Approximate values: calculated results with some random noise added.

Note on Ti-vacancy-assisted migration of Ti-site In in rock-salt TiC (remark: The search reached its limit of time before it had tried every likely hop, so a lower path is likelier than usual; The C atoms round a vacancy of Ti can bond to each other in many ways, of which a search meets only some): highest saddle-point energy for solute jumps with approximate DFT-r2SCAN is 5.42 eV.
The approximate r²SCAN+rVV10 W_sep for a film of hexagonal Cr2AlC(10-10) on rhombohedral BaTiO3(11-20) (remark: this method failed a lab check: work of separation) is 0.91 J/m^2.
With approximate DFT-r2SCAN, the pairing energy (positive means attraction) for (Al(Si)-F(O))′′ formed from Al(Si)′ + F(O)′ for a pair made of Al replacing Si and F replacing O in hafnon (HfSiO4) (remark: Al_Si–F_O(-2) has rearranged away from the named sites; the host may rearrange around Al_Si–F_O(-2); the host may rearrange around F_O(-1)) is -0.72 eV.
Approximate r²SCAN with HSE06 band edges puts the n-type SBH for AlN(0001) contacted by NbGa3 (remark: this method failed its lab check) at about 2.5 eV.
Turning to tin occupying the germanium site at the interface of GaAs grown on (001)-oriented germanium (0.78×10¹⁴ per cm²), the approximate DFT-r2SCAN band offset shift (GaAs − Ge) amounts to -0.01 eV.
For reference, the approximate DFT-HSE06 dopant energy at the interface relative to that in bulk Si0.5Ge0.5 for the Na interstitial at the interface between Si0.5Ge0.5 and the Si(001) substrate (1.69×10¹⁴ per cm²) (remark: the alloy is an ordered stand-in) is about 0.00 eV.
Evaluating the E_seg (from bulk Si) for O_i at the Ge/Si(001) heterointerface (0.84×10¹⁴ per cm²) (remark: a nearly equal site gives another shift) with approximate DFT-r2SCAN gives -0.10 eV.
For a pair made of F replacing O and Zr replacing Y in cubic Y2O3 (Ia-3), the energy of the lowest-lying structure found with net charge +2 and pair distance 4.97 Å, referenced to the closest pair expected from approximate DFT-r2SCAN is about -0.19 eV.
In approximate r²SCAN+rVV10 with HSE06 band edges, the conduction band step from WTeSe to MoSi2N4 associated with monolayer MoSi2N4 stacked on monolayer WTeSe is about 0.1 eV.
At the approximate DFT-r2SCAN level, the segregation energy at the most favorable site for the Al host with Si solute at T = 650 K is -0.3 eV.
Checked the approximate DFT-r2SCAN pairing energy (positive means attraction) for (H(i)-H(i))^× formed from H(i)′ + H(i)^• for a pair made of a H interstitial defect and a H interstitial defect in zinc-blende ZnS (F-43m) and got 2.39 eV.
The value we adopt for the approximate r²SCAN+rVV10 with HSE06 band edges conduction band step from CaSe to TlAsS2 of lorándite TlAsS2(001) grown on cubic CaSe(100) is about -1.47 eV.
The approximate DFT-HSE06 pairing energy (positive means attraction) for neutral pair from neutral constituents for a pair made of Ga replacing Al and La replacing Al in alpha-Al2O3 is -0.2 eV.
The metastable (+/0) defect level below the bottom of the conduction band for a pair made of Zr replacing In and interstitial O in bixbyite In2O3 (Ia-3), according to approximate DFT-HSE06, is about -0.2 eV.
We consider H as an interstitial at the interface of Al0.5Ga0.5As on GaAs(001) (1.56×10¹⁴ per cm²), for which the approximate DFT-HSE06 dopant energy at the interface relative to that in bulk Al0.5Ga0.5As is about 0.10 eV.
The approximate HSE06+SOC number for the valence band step from Al0.625Ga0.375As to AlAs of the interface of AlAs with AlxGa1−xAs (x = 0.625), coherently strained to (001)-oriented GaAs is -0.44 eV.
